non-crystalline S25Sb27Se48; ML-HSE (remark: a learned potential made the glass); estimated Eg excluding tail states 1.54 eV
amorphous Al39Si34Sr27 oxide; ML-r²SCAN (remark: a learned potential made the glass); estimated energy gap including band tails 4.26 eV
amorphous Si50La34Sc16 oxide; ML-HSE (remark: a learned potential made the glass); estimated energy gap including band tails 5.75 eV
non-crystalline Si0.9Mg0.1OxNy (N/(N+O) = 0.36); ML-HSE (remark: a learned potential made the glass); estimated energy gap including band tails 4.53 eV
non-crystalline Si0.8Y0.2OxNy (N/(N+O) = 0.29); ML-HSE (remark: a learned potential made the glass); estimated energy gap including band tails 4.64 eV
non-crystalline Ge16Sb6Se78; ML-HSE (remark: a learned potential made the glass); estimated Eg excluding tail states 2.19 eV
non-crystalline Ga24Sb12Se41Te23; ML-r2SCAN+D3 (remark: a learned potential made the glass); estimated Eg excluding tail states 1.44 eV
amorphous Si43Mg27La23Sc7 oxide; ML-r²SCAN (remark: a learned potential made the glass); estimated energy gap including band tails 4.42 eV
non-crystalline Al0.41Si0.37Ta0.22O1.905; ML-r²SCAN (remark: a learned potential made the glass); estimated energy gap including band tails 3.80 eV
non-crystalline Ge0.5Ti0.33Mg0.17OxNy (N/(N+O) = 0.39); ML-r²SCAN (remark: a learned potential made the glass); estimated energy gap including band tails 2.25 eV
non-crystalline Si0.4Y0.32La0.28O1.7; ML-r²SCAN (remark: a learned potential made the glass); estimated energy gap including band tails 4.49 eV
amorphous As78La22 oxide; ML-r²SCAN (remark: a learned potential made the glass); estimated energy gap including band tails 3.46 eV
amorphous Ge12S88; ML-r2SCAN+D3 (remark: a learned potential made the glass); estimated Eg excluding tail states 2.48 eV
amorphous Sb34Ge27Si9Te25Se5; ML-r2SCAN+D3 (remark: a learned potential made the glass); estimated Eg excluding tail states 1.03 eV
amorphous Ga23Ge7Si4S66; ML-r2SCAN+D3 (remark: a learned potential made the glass); estimated Eg excluding tail states 2.21 eV
amorphous As19Ge3Se78; ML-r2SCAN+D3 (remark: a learned potential made the glass); estimated Eg excluding tail states 1.63 eV
non-crystalline Ge30Se48Si22; ML-r2SCAN+D3 (remark: a learned potential made the glass); estimated Eg excluding tail states 1.65 eV
non-crystalline Si0.62Al0.32La0.06OxNy (N/(N+O) = 0.12); ML-HSE (remark: a learned potential made the glass); estimated energy gap including band tails 4.83 eV
non-crystalline Al0.62Si0.38OxNy (N/(N+O) = 0.13); ML-HSE (remark: a learned potential made the glass); estimated energy gap including band tails 4.66 eV
non-crystalline Si0.48Sr0.35Ti0.17OxNy (N/(N+O) = 0.35); ML-r²SCAN (remark: a learned potential made the glass); estimated energy gap including band tails 2.42 eV
amorphous SiTaO$_x$ (Si:Ta = 96:4); ML-r²SCAN (remark: a learned potential made the glass); estimated energy gap including band tails 4.99 eV
amorphous Si36Ta34Mg30 oxynitride with 23% N; ML-r²SCAN (remark: a learned potential made the glass); estimated energy gap including band tails 2.91 eV
non-crystalline Si0.98Al0.02OxNy (N/(N+O) = 0.18); ML-r²SCAN (remark: a learned potential made the glass); estimated energy gap including band tails 4.04 eV
non-crystalline Ga9Sc12Se58Te21; ML-HSE (remark: a learned potential made the glass); estimated Eg excluding tail states 1.71 eV
non-crystalline Al0.49Si0.32Y0.19O1.66; ML-HSE (remark: a learned potential made the glass); estimated energy gap including band tails 5.58 eV
non-crystalline As40S23Sb22Se15; ML-HSE (remark: a learned potential made the glass); estimated Eg excluding tail states 1.86 eV
non-crystalline Si0.61Al0.32Y0.07O1.805; ML-HSE (remark: a learned potential made the glass); estimated energy gap including band tails 5.83 eV
non-crystalline Si0.34Y0.33Sr0.22Ti0.11O1.615; ML-r²SCAN (remark: a learned potential made the glass); estimated energy gap including band tails 3.58 eV
non-crystalline Ge0.74Ta0.26OxNy (N/(N+O) = 0.36); ML-r²SCAN (remark: a learned potential made the glass); estimated energy gap including band tails 2.48 eV
non-crystalline Si0.86Mg0.07Ti0.07OxNy (N/(N+O) = 0.3); ML-r²SCAN (remark: a learned potential made the glass); estimated energy gap including band tails 2.18 eV
non-crystalline Mg0.43Ti0.31Si0.26O1.57; ML-HSE (remark: a learned potential made the glass); estimated energy gap including band tails 4.47 eV
non-crystalline Y0.68Si0.32OxNy (N/(N+O) = 0.2); ML-HSE (remark: a learned potential made the glass); estimated energy gap including band tails 4.26 eV